Neural-network predictions for real and hypothetical materials (not simulated directly):

At the ML-r2SCAN level, the (011) facet of La4Al2O9 (lanthanum aluminum oxide) (space group P2_1/c) shows an ionization potential of 4.92 eV.